Neural-network predictions for real and hypothetical materials (not calculations).

ML-r2SCAN predicts that PbNiF4 in P-1, no. 2 has a birefringence of 0.048. ML-r2SCAN predicts that Cu2V3Al8 in P-3m1, no. 164 has a C13 of 49 GPa.